Estimated by a model fitted to DFT

Task: estimate the ML-r²SCAN+rVV10 result for a Nb (110) coating on Si-terminated W5Si3-type Mo5Si3 (110) (remark: this method has passed no lab check, and failed one on pairs that react).
Answer: ideal work of separation 4.2 J/m2

Q: What does ML-r²SCAN+rVV10 give for rhombohedral Bi (0001) on a trigonal Sc2C (0001) substrate?
A: The ideal work of separation is 1.4 J/m2.

Task: estimate the ML-r²SCAN+rVV10 result for ferroelectric orthorhombic ZrO2 (210) on an orthorhombic CsS (011) substrate.
Answer: ideal work of separation 1 J/m2

Task: estimate the ML-r²SCAN+rVV10 result for cubic YPd3 (110) on a tetragonal NbTe4 (100) substrate.
Answer: ideal work of separation 1.8 J/m2